Approximate values from a learned model for possibly hypothetical materials

* Ga5IrGe3O15 in P21/m, (001) surface: ML-r2SCAN meta-GGA ionization energy 6.36 eV
* monolayer SnO on Hf(0001): ML-r²SCAN+rVV10 with HSE06 band edges (remark: this method failed a lab check) Schottky barrier height for electrons 1.60 eV
* Zn4Se3S (001) surface in I-42m: ML-r2SCAN meta-GGA ionization energy 5.77 eV
* Sn in I4_1/amd, dilute limit of W doping: ML-r2SCAN meta-GGA solution energy referenced to the solute's elemental chemical potential 3.08 eV
* Lu3AgS4 in Pm: ML-r2SCAN meta-GGA shear modulus G 35.2 GPa
* CrB on a ZnO(10-10) substrate: ML-r²SCAN with HSE06 band edges (remark: this method failed a lab check) Schottky barrier height for electrons -0.10 eV
* LiN3 in Imm2: ML-HSE06 hybrid DFT ε_∞ 2.78
* BaSrBiN2 in Pm, (10-1) surface: ML-DFT (PBEsol) vacuum work function 2.71 eV
* cubic BaZrO3(110) covered by trigonal CaZn2P2(10-11): ML-r²SCAN+rVV10 with HSE06 band edges valence band offset (CaZn2P2 relative to BaZrO3) 3.59 eV
* amorphous Si93Ti7 oxynitride with 27% N: an ML model of a learned potential density ρ 2.54 g cm⁻³
* melt-quenched amorphous Al11B20Co69: ML-r2SCAN meta-GGA (remark: a learned potential made the glass) density ρ 7.60 g cm⁻³
* Al3Ga2CuAg3 (0001) surface in P-62m: ML-r2SCAN meta-GGA specific surface energy 0.76 J/m^2
* Ag6NbLi3O13 in Pm, T/K = 300: ML-r2SCAN meta-GGA isotopically pure lattice thermal conductivity 5.1 W/mK
* Pmc21 AlGaN2(100) [wurtzite (11-20)] on Cmcm CaSO4(001): ML-r²SCAN+rVV10 (remark: this method failed a lab check) work of separation 0.70 J/m^2
* C14H14N2 in I4/m: ML-r²SCAN+rVV10 (remark: without LO-TO splitting) top zone-centre optical mode 3338 cm⁻¹
* amorphous Ta57S43 oxide: ML-r²SCAN+rVV10 (remark: a learned potential made the glass) Young modulus 67 GPa